At the ML-DFT-r2SCAN level, Ga/In site exchange in InGaAs2 [#26] (charge: 0) shows an antisite pair formation energy (nearby sites) of -0.08 eV. At the ML-DFT-r2SCAN level, the (001) facet of ZrOS (zirconium oxide sulfide) [#129] (from the bulk band edges) shows a VBM depth below vacuum of 6.83 eV. According to ML-r²SCAN+rVV10, a two-layer VFeTe2 slab (remark: this method failed a lab check) has a work of separation of 0.344 J m-2. According to ML-DFT-HSE06, LiSnO3 [#148] has a predicted band gap Eg of 3.88 eV. According to ML-r²SCAN+rVV10, melt-quenched amorphous Te0.38Ge0.34Ta0.28 (remark: a learned potential made the glass) has a volumetric mass density of 7.86 g/cm³. According to ML-DFT-r2SCAN, Pt9Ba2Sb [#123] has an E_form of -0.44 eV per atom. At the ML-r²SCAN+rVV10 with HSE06 band edges level, the cubic Gd2O3(110)/cubic AlSb(110) interface (remark: 4f levels left out) shows a valence-band offset (Gd2O3 minus AlSb) of -2.86 eV. At the ML-r²SCAN+rVV10 level, melt-quenched amorphous B0.78Ti0.13Si0.07Al0.02Ox (remark: a learned potential made the glass) shows a modulus of elasticity in tension of 37.4 GPa. At the ML-r²SCAN+rVV10 level, a two-layer PtI4 slab (remark: this method failed a lab check) shows a work of separation of 0.267 J m-2. According to ML-DFT-r2SCAN, melt-quenched amorphous Hf0.36Sr0.36Zr0.28O1.64 (remark: a learned potential made the glass) has a zero-frequency dielectric constant of 17.0. According to an ML model of a learned potential, melt-quenched amorphous Te0.34S0.28Ga0.19Si0.1Ge0.09 has a volumetric mass density of 4.10 g/cm³. According to ML-r²SCAN+rVV10, Y2Ge5SbSe3S2 [P2/m] has a modulus of rigidity of 26.3 GPa. According to ML-DD-RSH-CAM, Ca3SiO5 (C3S) [#186] has a predicted band gap Eg of 6.34 eV. At the ML model of a learned potential level, melt-quenched amorphous germanium-selenium (10 at.% Ge and 90 at.% Se) shows a volumetric mass density of 4.02 g/cm³. At the ML-r²SCAN with HSE06 band edges level, the cesium vacancy in CsCdInTe3 [#63] (defect formation energy minimized over growth conditions) (remark: further charges may be stable) shows a defect formation energy E^f for a mid-gap Fermi level of 0.55 eV. According to ML-DFT-r2SCAN, amorphous Pb55Ti45 oxide (remark: a learned potential made the glass) has a zero-frequency dielectric constant of 24.6. At the ML-DFT-r2SCAN level, Ca2Pd2Ga [I-4m2] shows a modulus of rigidity of 24.7 GPa. According to ML-DFT-r2SCAN, AlSiO3 [P-31m] (at 300 K) has an isotopically pure lattice thermal conductivity of 64 W/mK. At the ML-r²SCAN+rVV10 level, melt-quenched amorphous aluminum silicon oxynitride (Al0.64Si0.36O0.656N0.683) (remark: a learned potential made the glass) shows a volumetric mass density of 3.03 g/cm³. At the ML-r²SCAN+rVV10 with HSE06 band edges level, the interface between Ir(001) and YVO4(100) shows an electron injection barrier of 0.77 eV. According to ML-r²SCAN+rVV10, the (210) facet of Na2PbSnS4 [#31] has an E_surf of 0.39 J m-2. According to ML-DFT-HSE06, gallium substituting for tin in Ag2HgSnTe3S [#8] (remark: further charges may be stable) has an E(+/0) - E_VBM of 0.01 eV. According to ML-r²SCAN+rVV10, 4H SiC(10-10) on orthorhombic BaB2Se6(001) (remark: this method failed a lab check) has a work of separation of 0.99 J m-2. According to ML-DFT-r2SCAN, amorphous Mg43Sb41Ti16 oxide (remark: a learned potential made the glass) has a formation energy per atom of -2.46 eV per atom. According to ML-DFT-r2SCAN, Ca3Y2Sb4 [#4] has an electronic contribution to the dielectric constant from r2SCAN of 12.1. According to ML-DFT-r2SCAN, Na3GdTm2Se6O24 [#15] has a hole mass of 11.6 m₀. According to ML-r²SCAN+rVV10, trigonal TiSe2(0001) on InSe(0001) [P6_3/mmc] (remark: this method failed a lab check) has a work of separation of 0.26 J m-2. At the ML-DFT-PBEsol level, Mg2GaB6 [I4mm] shows an electron-phonon resistivity at 300 K of 8.7 μΩ-cm. At the ML-r²SCAN with HSE06 band edges level, Pt3Te4 on F-terminated diamond(110) (remark: this method failed a lab check) shows an electron injection barrier of 1.09 eV. According to an ML model of a learned potential, melt-quenched amorphous magnesium silicon oxynitride (Mg0.57Si0.43O1.226N0.136) has a volumetric mass density of 2.75 g/cm³. At the ML-DFT-r2SCAN level, Ti2Ir3In [#157] shows a modulus of rigidity of 76 GPa. According to ML-r²SCAN+rVV10, the (11-20) facet of CdPtS2 [#160] has a VBM depth below vacuum of 5.38 eV.